Surrogate-model predictions for possibly hypothetical materials (not first-principles results):

We ran ML-r2SCAN with HSE06 band edges on MoNi4 on 4H-SiC(0001) (remark: this method failed a lab check) and found that its electron barrier is 1.54 eV.
When monolayer SnSe on graphite is calculated with ML-r2SCAN+rVV10, the unrelaxed work of separation is 0.35 J/m².